Estimates, from a fitted model

For each compound: ML-estimated lattice thermal conductivity [W/(m K)]; ML-estimated highest phonon frequency [cm⁻¹]; ML-estimated Young modulus [GPa]; ML-estimated Debye θ [kelvin]
Mg1.5Cd1.5Sb1.5Bi0.49Te0.01 [P-3m1], 0.61 210 37.7 171
S0.162Ta0.648CoSb, 2.76 340 190 335
Ca2Sb2Sr, 2.35 190 47.4 223
CrGe2, 3.52 270 206 467
Rb12Mn3Cu2GeTe12, 0.483 230 22.1 139
SrMg2As2, 5.8 270 89 346
EuHg2Sb2, 0.91 140 44.7 145
Ni3SnP7, 8.5 450 174 446
Cs2SnP2, 1.07 380 22.1 148
Ca0.98Fe4Sb11.1136Se0.9664, 1.43 250 121 288
SrMg2Sc2S6, 2.83 390 90 366
ZrNi0.25Cr0.75Sb, 5.0 280 164 341
ReSeO, 20.8 600 188 341
Tl2Re3S6, 2.52 420 54 170
Cu0.98Sn0.02S, 3.40 370 62 281
LuPdSn, 3.46 200 130 249
Al0.9In0.1P, 24.4 460 115 482
ErPSe [Pnma], 4.58 340 122 306
NiRu3, 18.0 250 379 501
Sr0.046Ba0.874Fe4Sb12.04, 1.91 240 127 294
Sr2SiSe2S2 [P2_1/m], 1.07 530 49.6 239
InSnS3, 1.55 340 44.9 216
K7Nd3Si3Pt2S16, 0.87 560 41.0 234
RuGe3, 3.24 290 179 374
Sn0.03Pb0.97S [Pnma], 1.24 100 70 191